README: all listed values are machine-learned estimates of what the stated method would give and should not be cited as calculations or measurements. Some random noise has been added.

The ML-estimated HSE06 hybrid DFT result for the pairwise binding energy of the Sr-on-Mo substitution directly beside an extra Na atom on the monolayer in ML MoSe$_2$ (remark: all defects neutral) is 1.9 eV.
Within ML-estimated HSE06 hybrid DFT, the E_b for neutral pair from neutral constituents (isolated defects minus complex) for the H–Cd complex (H_O–Cd_Hf) in m-HfO₂ comes to 2.1 eV.
In ML-estimated HSE06 hybrid DFT, the binding energy (positive if they attract) (between neutral defects) associated with an interstitial Ni atom adjacent to an interstitial vanadium atom in rhombohedral perovskite LaAlO₃ is 0.6 eV.
Going by ML-estimated HSE06 hybrid DFT, the association energy for neutral defects (positive if bound) for the complex formed by arsenic incorporated on the lanthanum sublattice and a silver interstitial in hexagonal lanthana should be about 2.1 eV.
The binding energy of the complex for neutral defects (positive if bound) for a vacancy of In next to Re on In's site in bixbyite In2O3 (Ia-3), according to ML-estimated HSE06 hybrid DFT, is 3.4 eV.
For a nearest-neighbor Co_i–Pd_C pair in cubic diamond (C), the ML-estimated HSE06 hybrid DFT E_b for neutral pair from neutral constituents (positive = bound) is about 5.4 eV.
Here the association energy (positive means attraction) for neutral pair from neutral constituents for the Hf-Si pair (Hf<sub>i</sub>–Si<sub>Zn</sub>) in cubic ZnSe is given by ML-estimated HSE06 hybrid DFT as about 1.41 eV.
Property: binding energy Eb (neutral defects, energy released on pairing); system: the Sb_O–Au_i center in rutile GeO2; ML-estimated HSE06 hybrid DFT value: 1.3 eV.
The value we adopt for the ML-estimated HSE06 hybrid DFT binding energy (positive if they attract) (between neutral defects) of a defect pair of O-site P and O-site F in fluorite cerium dioxide is about 2.22 eV.
Note on the W-F pair (W_i–F_O) in Cu2O (copper(I) oxide) (Pn-3m): binding energy (positive if they attract) (between neutral defects) with ML-estimated HSE06 hybrid DFT is 2.00 eV.
Modelling a vacancy of Mo next to Sb on S's site in 2H-MoS2 (P63/mmc) with ML-estimated HSE06 hybrid DFT, one finds that the pairing energy (neutral pair from neutral constituents, positive means attraction) is 1.7 eV.
Property: complex binding energy (neutral pair from neutral constituents, positive if bound); system: the Y-Na pair (Y_In–Na_i) in cubic diindium trioxide; ML-estimated HSE06 hybrid DFT value: about 0.7 eV.
If ML-estimated HSE06 hybrid DFT is used for the Zr_Al–Ni_i complex in alpha-alumina, the resulting complex binding energy (neutral pair from neutral constituents, positive means attraction) is 0.6 eV.
The short answer is that the ML-estimated HSE06 hybrid DFT E_bind (positive if bound) for neutral pair from neutral constituents for the H_N-Na_i complex in gallium nitride (GaN) is 2.2 eV.
Note that the ML-estimated HSE06 hybrid DFT binding energy Eb for neutral pair from neutral constituents (positive = bound) for a complex of oxygen-site chlorine and lanthanum-site hafnium in hexagonal lanthana is 1.3 eV.
Here the binding energy (positive if they attract) (between neutral defects) for Bi on Si's site next to Ni on Si's site in HfSiO4 (I41/amd) is given by ML-estimated HSE06 hybrid DFT as about 5.56 eV.
The short answer is that the ML-estimated HSE06 hybrid DFT neutral-state binding energy for a single Na atom replacing W with the P-on-S substitution as its nearest neighbour in ML WS$_2$ is 0.6 eV.
